{"compound": "Mo (110) coating on MoO3 (100) (molybdite type)", "method": "ML-r2SCAN+rVV10", "remark": "this method failed a lab check", "work of separation (WoS) [J/m²]": 2.56}
{"compound": "amorphous Ba36Se18Si28Te18", "method": "ML-r2SCAN+rVV10", "remark": "a learned potential made the glass", "density [g/cm3]": 4.63}
{"compound": "Ag2SSe2", "space_group": "R-3m", "method": "ML-rev-vdW-DF2", "formation enthalpy [eV/atom]": 0.05}
{"compound": "Ag2B2SeS3", "space_group": "C2", "system": "Ag and B on each other's sites, charge: 0", "method": "ML-r2SCAN meta-GGA", "defect formation energy E_form of a closely spaced antisite pair [eV]": 2.56}
{"compound": "ScHf7Os8", "space_group": "Pm-3m", "method": "ML-r2SCAN meta-GGA", "shear modulus [GPa]": 126}
{"compound": "Au (001) coating on La2SiO5 (−101) (X1 oxyorthosilicate type)", "method": "ML-r2SCAN+rVV10", "remark": "this method failed a lab check", "work of separation (WoS) [J/m²]": 0.80}
{"compound": "In3AlO6", "space_group": "R-3", "system": "Sb substitutional on O", "method": "ML-HSE06 hybrid DFT", "remark": "further charges may be stable", "(+1/0) level relative to the valence band maximum [eV]": 2.81}
{"compound": "AgCdTiPO6", "space_group": "R3", "method": "ML-HSE06 hybrid DFT", "electronic contribution to the dielectric constant": 4.21}
{"compound": "Cu3Zr(Te2)3", "space_group": "P6322", "method": "ML-r2SCAN+U", "formation enthalpy [eV/atom]": -0.30}
{"compound": "amorphous B85Al9Ti6 oxide", "method": "ML-r2SCAN+rVV10", "remark": "a learned potential made the glass", "density [g/cm3]": 2.07}
{"compound": "Na2SiAl", "space_group": "Immm", "method": "ML-HSE06 hybrid DFT", "predicted energy band gap [eV]": 0.00}
{"compound": "MgBeTeSe", "space_group": "R3m", "method": "ML-r2SCAN meta-GGA", "shear modulus [GPa]": 26.1}